Output of a DFT surrogate for known or invented materials (not simulated directly)

Within ML-DFT (r2SCAN), monoclinic Si2AgP4Pd4W2 (P2_1/m) is found to have an estimated VBM–CBM gap of 0.00 eV.

glassy LaZrON (36.9 at.% La, 7 at.% Zr, 29.7 at.% O and 26.4 at.% N) was studied in ML-r²SCAN+rVV10 (remark: a learned potential made the glass), where its mass density (ρ) equals 5.99 g/cm^3.